A fitted model's guesses for known or invented materials

Calculations on 1L-HfSe2 on a Ti2CCl2 electrode with ML-r2SCAN+rVV10 with HSE06 band edges (remark: this method failed a lab check) yield an n-type Schottky barrier of 0.2 eV.